Estimates, from a fitted model

# ML-estimated band gap [electron-volts]; ML-estimated thermal conductivity [W/(m K)]; ML-estimated melting point T_m [K]
Rb2HfSe3 = 1.9 0.89 1300
Zn1.685Ga0.221In1.989S5 = 2.8 2.61 1300
Tb4Sn3S12 = 1.5 1.15 1500
Bi0.8Dy0.2VO4 = 2.7 1.45 1300
K4MgTe3O12 = 3.8 2.49 1300
Fe0.95Co0.05Sc2S4 = 1.7 3.08 1800
Rb4HgI6 = 3.2 0.401 700
Na2Cd2S3 = 2.7 1.58 1200